Surrogate-model predictions

surrogate HSE06 run on α-Al2O3, F substituting for O paired with a single Ta atom replacing Al at nearest-neighbour distance finished: binding energy (attraction positive) for F_O(+1) + Ta_Al(+1) → F_O–Ta_Al(+2) = -0.42 eV
ML-predicted HSE06 run on wurtzite GaN, Br at a N site next to substitutional Ge on the Ga sublattice finished: equilibrium binding energy at the valence band's top = -1.26 eV
estimated HSE06 run on HfZrO4 (Pc), first-neighbour pair formed by a single As atom replacing O and an empty Zr lattice site, an ordered alloy finished: binding energy (positive if they attract) (between neutral defects) = 6.89 eV
surrogate HSE06 run on polar orthorhombic HfO2, aluminum in place of one hafnium atom paired with an extra, interstitial oxygen atom finished: binding energy, neutral complex from neutral partners = 1.07 eV
ML-predicted HSE06 run on zinc-blende GaAs, silver on the gallium site paired with a tellurium atom occupying an arsenic site finished: charge-conserving binding energy for Ag_Ga(-2) + Te_As(+1) → Ag_Ga–Te_As(-1) = 0.83 eV
ML-estimated HSE06 run on silicon, Be_Si-Cl_i complex finished: binding energy (positive if they attract) (Fermi level at mid-gap) = 1.55 eV
ML-estimated HSE06 run on tetragonal rutile SnO2, In substituting for Sn next to an extra, interstitial Be atom finished: binding energy (Fermi level at the conduction band's bottom) = 1.2 eV
ML-HSE06 run on In0.5Ga0.5As, with In and Ga in alternate (001) planes (the real alloy is mostly random), complex of N at an interstitial site and Na at a site normally held by In at nearest-neighbour separation finished: binding energy (positive if they attract) (Na_In(-2) + N_i(+1) → Na_In–N_i(-1)) = 1.19 eV
ML-predicted HSE06 run on wurtzite BeO, Ga at a site normally held by Be in the first coordination shell of the Ba-on-Be substitution finished: pair binding energy at total charge -1 = 0.62 eV
ML-predicted HSE06 run on rhombohedral LaAlO3 (R-3c), S occupying one O site next to Si substituting for Al finished: binding energy of the neutral pair = 0.17 eV
ML-estimated HSE06 run on bulk 2H-MoS2, complex of N replacing a S atom and Na substituting for Mo finished: binding energy associated with N_S(0) + Na_Mo(-1) → N_S–Na_Mo(-1) = 0.81 eV
surrogate HSE06 run on C (Fd-3m), P on C's site next to Zn on C's site finished: neutral complex dissociation energy = 4.34 eV